rhombohedral Zr6GaO [R-3, #148], (21-31) surface | ML-DFT-r2SCAN | surface energy σ 1.8 J/m2